Approximate values from a learned model for real and hypothetical materials:

ML-DFT (r2SCAN) run on Al1 S9 Si2 in P4/mmm finished: cohesive energy = 3.9 eV atom⁻¹